amorphous B51Si40Mo9 oxide by ML-r2SCAN+rVV10 (remark: a learned potential made the glass) -> mass density ρ<sub>m</sub> 2.33 g/cm³
CsHgSn (space group Cm) by ML-r2SCAN meta-GGA -> predicted E<sub>g</sub> 0.00 eV
CuInTeS (space group Cc), H interstitial (H<sub>i</sub>), under the most favorable growth conditions for the defect by ML-r2SCAN+rVV10 with HSE06 band edges (remark: further charges may be stable) -> formation energy ΔE<sub>f</sub> with the Fermi level at the center of the bandgap 1.63 eV
Ba<sub>2</sub>InNpS<sub>6</sub> (space group P2<sub>1</sub>/c) by ML-HSE06 hybrid DFT -> predicted E<sub>g</sub> 1.45 eV